Estimated by a model fitted to DFT

3C-SiC (F-43m), P replacing a Si atom paired with a Cu interstitial
functional: ML-predicted HSE06
remark: shallow levels aren't counted
transition level above valence band (+2/0): 1.63 eV

ZnO (P63mc), Mo migration by the interstitial mechanism, wurtzite, charge +2
functional: surrogate HSE06
migration barrier: 1.06 eV

α-Al2O3, Li on Al's site next to a vacancy of Al
functional: ML-estimated HSE06
remark: shallow levels aren't counted
-2/-3 charge-state transition energy above the VBM: 2.15 eV

diamond (C), vanadium interstitial neighboring a lattice vacancy
functional: estimated HSE06 hybrid DFT
E_bind (EF at midgap, positive means attraction): 7.56 eV

hexagonal BN, Na_B-V_N complex
functional: surrogate HSE06
energy gain upon Na_B(-2) + v_N(+1) → Na_B–v_N(-1): 6.02 eV

wurtzite GaN (P63mc), nearest-neighbor pair of an extra, interstitial O atom and Cd in place of one Ga atom
functional: ML-HSE06
complex binding energy with E_F at mid-gap: 0.01 eV

2H-AlN, one Ti atom in place of a host Al atom with the Cl_N substitutional defect as its nearest neighbour
functional: estimated HSE06
complex binding energy, Cl_N(+2) + Ti_Al(+1) → Cl_N–Ti_Al(+3): -1.12 eV

SiGe, interstitially diffusing Mn carrying total charge +2, ordered zinc-blende
functional: ML-predicted HSE06
migration barrier: 0.76 eV

cuprite (Cu2O), complex of Na on the Cu sublattice and the C-on-O substitution at nearest-neighbour separation
functional: estimated HSE06
binding energy for C_O(-1) + Na_Cu(0) → C_O–Na_Cu(-1): -0.2 eV

monoclinic ZrO2, In_Zr-Nb_Zr pair
functional: ML-predicted HSE06
remark: shallow levels aren't counted
transition level above valence band (0/-1): 4.02 eV

monoclinic HfO2 (P21/c), substitutional Si on the Hf site as a nearest neighbour of the Se-on-O substitution
functional: ML-predicted HSE06
remark: shallow levels aren't counted
E(+2/0) − E_VBM: 1.97 eV

zinc-blende AlAs, single Li interstitial and a vacancy left by a missing As atom side by side
functional: ML-estimated HSE06
E_B (neutral): 1.85 eV

rhombohedral perovskite LaAlO3, Zn_Al-Li_i complex
functional: estimated HSE06
binding energy (positive if they attract) (Zn_Al(+1) + Li_i(+1) → Zn_Al–Li_i(+2)): 0.11 eV

Co (P63/mmc), N atom at an interstitial site, hcp
functional: surrogate r2SCAN
migration energy: 1.07 eV

β-Si3N4, Ga_Si substitutional defect with the Li_Si substitutional defect as its nearest neighbour
functional: estimated HSE06
remark: shallow levels aren't counted
thermodynamic 0/-1 level above the valence band: 0.91 eV

BeO (P63mc), +1 state of mobile interstitial Sc, wurtzite
functional: ML-predicted r2SCAN
long-range migration barrier: 1.07 eV

SnO2 (P42/mnm), migration of interstitial Zr, rutile, charge +2
functional: surrogate r2SCAN
energy barrier for diffusion (excluding formation): 1.45 eV

ceria (CeO2) (Fm-3m), Mn substituting for Ce paired with one Be atom in place of a host Ce atom at nearest-neighbour distance
functional: surrogate HSE06
remark: shallow levels aren't counted
ε(-2/-3) measured down from the conduction band edge: 1.47 eV

hexagonal La2O3 (P-3m1), interstitial C next to interstitial O
functional: surrogate HSE06
binding energy, neutral complex from neutral partners: 2.84 eV

α-quartz SiO2, Sr on Si's site next to Te on O's site
functional: ML-predicted HSE06
remark: shallow levels aren't counted
transition level for -1/-2 relative to the VBM: 5.02 eV

HfSiO4 (I41/amd), substitutional Ga on the Hf sublattice paired with a Si vacancy
functional: estimated HSE06
binding energy of the pair in charge state +1: 1.5 eV

GaAs, vacancy-mediated Cd_Ga (V_Ga partner) in charge state -4, zinc-blende
functional: ML-estimated r2SCAN
migration barrier: 2.05 eV

2H-WS2 (P63/mmc), one Be atom in place of a host W atom adjacent to the Fe interstitial
functional: ML-estimated HSE06
remark: shallow levels aren't counted
transition level above valence band (-1/-2): 1.4 eV

crystalline InGaZnO4, with Ga and Zn ordered in rows, Se substituting for O immediately neighbouring a single Ca atom replacing Ga
functional: estimated HSE06
energy gain upon Ca_Ga(+1) + Se_O(+2) → Ca_Ga–Se_O(+3): 2.26 eV